1L-WSi2N4 contacted by Cu(111) by ML-r2SCAN+rVV10 with HSE06 band edges (remark: this method failed a lab check) => electron barrier 1.2 eV
Ruddlesden-Popper F7K3Zn2, Ba substituting for K (BaK), in the growth that favours it most by ML-r2SCAN with HSE06 band edges (remark: further charges may be stable) => formation energy with Fermi level in mid gap -0.5 eV
Pt3Sn(111)/Bi2O3(010) (bismite type) interface by ML-r2SCAN+rVV10 with HSE06 band edges => electron barrier 1.6 eV
Nb5Si3 on SiGe(110) by ML-r²SCAN => interface energy 1.4 J/m²